Estimated by a model fitted to DFT

| Crystal | Space group | System | Functional | Remark | Result |
|---|---|---|---|---|---|
| monoclinic zirconia | - | complex formed by substitutional Y on the Zr site and substitutional W on the Zr site (Y_Zr–W_Zr) | estimated DFT-HSE06 | shallow levels aren't counted | transition level below conduction band (0/-1) 1.47 eV |
| fluorite calcium fluoride | - | complex formed by substitutional Re on the Ca site and substitutional Cu on the Ca site (Re_Ca–Cu_Ca) | ML-estimated DFT-HSE06 | shallow levels aren't counted | transition level below conduction band (+2/+1) 6.23 eV |
| hexagonal lanthanum oxide | P-3m1, #164 | complex formed by substitutional Nb on the La site and substitutional F on the O site (Nb_La–F_O) | estimated DFT-HSE06 | shallow levels aren't counted | transition level below conduction band (+1/0) 0.54 eV |
| 4H-silicon carbide | - | complex formed by substitutional Ge on the Si site and substitutional Ga on the C site (Ge_Si–Ga_C) | ML-predicted DFT-HSE06 | shallow levels aren't counted | transition level below conduction band (+2/+1) 2.97 eV |
| diamond cubic Si | Fd-3m | I on Si's site next to interstitial Na | ML-estimated DFT-HSE06 | shallow levels aren't counted | transition level below conduction band (+2/+1) 0.55 eV |
| molybdenite (molybdenum disulfide) | P6_3/mmc, #194 | complex formed by substitutional Te on the S site and substitutional Re on the Mo site (Te_S–Re_Mo) | estimated DFT-HSE06 | shallow levels aren't counted | transition level below conduction band (+1/0) 0.45 eV |
| hafnium oxide | Pca2_1, #29 | hafnium divacancy (Vac_Hf–Vac_Hf) | ML-estimated DFT-HSE06 | shallow levels aren't counted | transition level below conduction band (0/-1) 4.46 eV |
| h-boron nitride | P6_3/mmc, #194 | complex formed by substitutional Zr on the B site and substitutional C on the B site (Zr_B–C_B) | surrogate DFT-HSE06 | shallow levels aren't counted | transition level below conduction band (+2/+1) 3.14 eV |